Surrogate-model predictions

estimated HSE06 predicts that O on Si moving with a neighbouring V_Si in the 0 charge state in 3C-SiC has a long-range migration barrier of 6.76 eV.